Approximate values: calculated results with some random noise added.

When Vac<sub>O</sub>-mediated S<sub>O</sub> diffusion in hexagonal La<sub>2</sub>O<sub>3</sub> (P-3m1, +2 charge state) is treated with approximate DFT (r2SCAN), the upper-bound migration barrier for 3D percolation is about 1.84 eV.
Our approximate DFT (r2SCAN) estimate of the diffusion barrier in the (0 0 1) plane (upper limit) for Vac<sub>Ga</sub>-mediated Sn<sub>Ga</sub> diffusion in β-Ga<sub>2</sub>O<sub>3</sub> (C2/m, -2 charge state) (remark: r2SCAN's barrier changed by -0.33 eV from the smaller supercell to the larger, so it may not be converged in the cell's size) is about 4.3 eV.
Question: For Mn<sub>i</sub> diffusion in zircon-type HfO<sub>4</sub>Si (I4<sub>1</sub>/amd, neutral, unpaired electrons: 3), what is the upper-bound migration barrier for 3D percolation in approximate DFT (r2SCAN)? Answer: about 1.8 eV.
With the approximate DFT (r2SCAN) functional, the diffusion barrier in the (1 0 0) plane (upper limit) for Fe<sub>i</sub> diffusion in β-Ga<sub>2</sub>O<sub>3</sub> (C2/m, +3 charge state, unpaired electrons: 5) works out to about 1.40 eV.
Approximate DFT (r2SCAN) predicts the upper-bound migration barrier for 3D percolation for P<sub>i</sub> diffusion in ordered ferroelectric Hf<sub>0.5</sub>Zr<sub>0.5</sub>O<sub>2</sub> (Pc, +5 charge state) (remark: r2SCAN's barrier changed by -0.33 eV from the smaller supercell to the larger, so it may not be converged in the cell's size) to be 3.6 eV.
With the approximate DFT (r2SCAN) functional, the upper-bound migration barrier for 3D percolation for Vac<sub>Ti</sub>-mediated Si<sub>Ti</sub> diffusion in anatase O<sub>2</sub>Ti (I4<sub>1</sub>/amd, -4 charge state) works out to about 2.93 eV.
The upper-bound migration barrier for 3D percolation obtained with approximate DFT (r2SCAN) for Hf<sub>i</sub> diffusion in bulk 2H-S<sub>2</sub>W (P6<sub>3</sub>/mmc, neutral) (remark: In r2SCAN a form with the displaced host atom further from the guest, or the host further rearranged, lies up to 0.2 eV below the lowest compact form; If the spin changes on the way, to 2 unpaired electrons, the barrier in r2SCAN could be as low as 0.64 eV; If the spin changes on the way, to 2 unpaired electrons, the barrier in HSE06 could be as low as 0.69 eV) is about 1.9 eV.
Applied to Ge<sub>i</sub> diffusion in bulk 2H-MoS<sub>2</sub> (P6<sub>3</sub>/mmc, neutral) (remark: r2SCAN's barrier changed by -0.16 eV from the smaller supercell to the larger, so it may not be converged in the cell's size), approximate DFT (r2SCAN) gives the upper-bound migration barrier for 3D percolation as about 3.4 eV.
Estimated upper-bound migration barrier for 3D percolation for Fe migration by the interstitial mechanism in GeO2 (P3121, α-quartz, charge +3, unpaired electrons: 5) (approximate DFT (r2SCAN)): about 1.47 eV.
The approximate DFT (r2SCAN) number for the upper-bound migration barrier for 3D percolation of Vac<sub>La</sub>-mediated B<sub>La</sub> diffusion in hexagonal La<sub>2</sub>O<sub>3</sub> (P-3m1, -3 charge state) is 2.36 eV.
Density functional theory with approximate DFT (r2SCAN) puts the upper-bound migration barrier for 3D percolation for Mg<sub>i</sub> diffusion in monoclinic HfO<sub>2</sub> (P2<sub>1</sub>/c, +2 charge state) at about 2.6 eV.
